Estimates for ideal, clean interfaces

TbHg (110)/Na2PtO2 (001) stack by estimated r²SCAN+rVV10 (remark: this method failed a lab check: work of separation) => work of separation W_sep 1.26 J/m^2
NiSi2 (110)/InSb (110) stack by estimated r²SCAN+rVV10 (remark: this method failed a lab check: work of separation) => work of separation W_sep 0.86 J/m^2
R-3m SrSn2As2(0001) on I4/mcm RbN3(100) by estimated r²SCAN+rVV10 (remark: this method failed a lab check: work of separation) => work of separation W_sep 0.26 J/m^2
V3Si (110)/PrMg (111) stack by estimated r²SCAN+rVV10 => work of separation W_sep 3.02 J/m^2
ThRh3 (111)/TaN (11-20) [P-6m2] stack by estimated r²SCAN+rVV10 => work of separation W_sep 4.4 J/m^2
R-3m BaTiF6(10-10) on Cmmm CdUO4(010) by estimated r²SCAN+rVV10 => work of separation W_sep 0.45 J/m^2
Hf5Si3 (10-10)/CaTiO3 (100) stack by estimated r²SCAN+rVV10 (remark: this method failed a lab check: work of separation) => work of separation W_sep 2.67 J/m^2
cubic La (111)/MoP2 (111) stack by estimated r²SCAN+rVV10 => work of separation W_sep 2.91 J/m^2
Cu3Al (100)/TbHg (110) stack by estimated r²SCAN+rVV10 => work of separation W_sep 2.44 J/m^2
YB4 (110)/YSe (100) stack by estimated r²SCAN+rVV10 => work of separation W_sep 2.1 J/m^2
Cu3Au (100)/Ti8C5 (01-12) stack by estimated r²SCAN+rVV10 => work of separation W_sep 3.01 J/m^2
LaTe (100)/MgF2 (100) stack by estimated r²SCAN+rVV10 (remark: this method failed a lab check: work of separation) => work of separation W_sep 0.68 J/m^2
NiB (010)/HoHg (100) stack by estimated r²SCAN+rVV10 => work of separation W_sep 3.11 J/m^2
HfGe2 (010)/TiSi (001) stack by estimated r²SCAN+rVV10 => work of separation W_sep 2.75 J/m^2
Si2CN4 (100)/In2O3 (100) stack by estimated r²SCAN+rVV10 => work of separation W_sep 1.95 J/m^2
TiN(001) on LiAlO2(100) (γ-LiAlO2 structure) by estimated r²SCAN+rVV10 (remark: this method failed a lab check: a work of adhesion's change between two substrates) => work of separation W_sep 0.78 J/m^2